Estimates, from a fitted model

Columns: ML-estimated enthalpy of formation [eV/at.]; ML-estimated Debye temperature θ_D [K]; ML-estimated average volume per atom [Å³ per atom]
Mn4 Si11, -0.23 730 12.7
Pnma Pr2Tb, -0.07 160 34
Br1 K2 Li1 O1, -1.74 270 23
Ge1 S4 Zn2, -0.79 320 21
HfSi$_{1.23}$Mn$_{1.77}$, -0.61 450 14.2
I1 N1, 0.57 120 28
Cl5 Dy1 Rb2, -2.48 170 32
Zn4SiN4, -0.56 530 11.1
Cd3 N2, 0.25 280 15.5
I3 K2 Na1, -1.62 140 40
Sb1 Se1, -0.23 190 27
Ba1 Cd1, -0.33 160 37
Cl6 K1 Rb2 Yb1, -2.43 180 32
Cl6 Cs2 K1 Nd1, -2.48 160 36
Ga2 S4 Sr1, -1.39 290 24
Cl1 Sr1, -2.07 210 30
Al1 Zn1, -0.06 350 15.9
Br1 Cl2 Cs1, -1.27 110 35
Gd1 Pr1, -0.08 160 34
EuSe2Zn3, -1.02 240 22
N1 Ti3, -1.05 500 13.8
As1 O1 (Fm$\bar{3}$m, cubic), -0.92 220 16.4
Hg1 N2, 0.28 150 20
Mn4 O21 Sm1 Te7, -1.64 300 14.9
Na3CaSiN3, -0.82 500 14.1
Nb1 O4 Tm1, -3.46 430 12.0
Mn1 S3 Zn1, -0.79 330 18.9
C1 Ni2, 0.07 450 9.2
Bi1 Cl1 Se1, -0.67 150 27
CsAlH$_{2}$CO$_{5}$, -2.05 340 12.6
I2 Re1, -0.09 120 32
Br1 Co1 O1, -0.91 220 17.7